Calculated results with some random noise added

When O on C's site next to O on C's site in 3C-SiC [F-43m] is calculated with approximate HSE06, the neutral-state association energy is 0.69 eV.

When N on S's site next to Nb on Mo's site in bulk 2H-MoS2 is calculated with approximate HSE06, the -1/-2 thermodynamic level (from VBM) is 1.19 eV.

We ran approximate HSE06 on Al on Ga's site next to Mg on Ga's site in wurtzite GaN and found that its 0/-1 ionization level above the VBM is -0.17 eV.

When O on P's site next to interstitial H in zinc-blende GaP is calculated with approximate HSE06, the (+2/0) level measured from the valence band maximum is 0.57 eV.

When C on O's site next to F on O's site in alpha-Al2O3 [R-3c] is calculated with approximate HSE06, the transition level above valence band (+1/0) is 3.41 eV.

When the H_i defect directly beside a single Al atom replacing C in diamond is calculated with approximate HSE06, the transition level above valence band (-1/-2) is 5.07 eV.

We ran approximate HSE06 on the B_Si-S_Si complex in diamond cubic Si [Fd-3m] and found that its binding energy (positive if they attract) (B_Si(-1) + S_Si(+2) → B_Si–S_Si(+1)) is 0.53 eV.

We ran approximate HSE06 on S on Ge's site next to a vacancy of Ge in germanium and found that its pair binding energy for a Fermi level at the valence band's top is 1.72 eV.